## CsMnO₈RbTc (space group I4₁/a, tetragonal)
ML-r2SCAN meta-GGA results
vibrational contribution to the free energy at 100 K: 60.2 meV/atom

## CHf₂N (space group R3̄m, rhombohedral)
ML-r2SCAN meta-GGA results
vibrational contribution to the free energy at 100 K: 61.8 meV/atom

## AlCsS₄Sn (space group P2₁, monoclinic)
ML-r2SCAN meta-GGA results
vibrational contribution to the free energy at 100 K: 31.8 meV/atom

## AsB₂P (space group P3m1, trigonal)
ML-r2SCAN meta-GGA results
vibrational contribution to the free energy at 100 K: 91.2 meV/atom

## Ba₄N₁₆Sr₄Ti₇Zr (space group Pc, monoclinic)
ML-r2SCAN meta-GGA results
vibrational contribution to the free energy at 100 K: 59.3 meV/atom

## S₂Sc₂Se (space group Immm, orthorhombic)
ML-r2SCAN meta-GGA results
vibrational contribution to the free energy at 100 K: 35.4 meV/atom

## Ce₂O₄Sr (space group Pnma, orthorhombic)
ML-r2SCAN+U results
vibrational contribution to the free energy at 100 K: 41.8 meV/atom

## Cl₄Cs₂H₂O₂S (space group Cmc2₁, orthorhombic)
ML-r2SCAN meta-GGA results
vibrational contribution to the free energy at 100 K: 77.7 meV/atom

## Ag3BiZn2O6 (space group C2/m)
ML-r2SCAN meta-GGA results
vibrational contribution to the free energy at 100 K: 47.3 meV/atom

## AlInO₂ (space group I4̄2d, tetragonal)
ML-r2SCAN meta-GGA results
vibrational contribution to the free energy at 100 K: 64.3 meV/atom

## NiO₁₄Sn₃Ta₂Zr (space group C2/c, monoclinic)
ML-r2SCAN meta-GGA results
vibrational contribution to the free energy at 100 K: 67.9 meV/atom

## BBr₂KO₃Zn₂ (space group R32, rhombohedral)
ML-r2SCAN meta-GGA results
vibrational contribution to the free energy at 100 K: 57.9 meV/atom

## lanthanum oxide bromide (space group P4/nmm, tetragonal)
ML-r2SCAN+rVV10 results
vibrational contribution to the free energy at 100 K: 33.3 meV/atom

## Bi₂O₆S (space group Ccce, orthorhombic)
ML-r2SCAN meta-GGA results
vibrational contribution to the free energy at 100 K: 68.9 meV/atom

## K6Cd2CuP3O12 (space group Pc)
ML-r2SCAN meta-GGA results
vibrational contribution to the free energy at 100 K: 62.2 meV/atom

## Co₂O₁₄P₄Si (space group C2/c, monoclinic)
ML-r2SCAN+U results
vibrational contribution to the free energy at 100 K: 97.8 meV/atom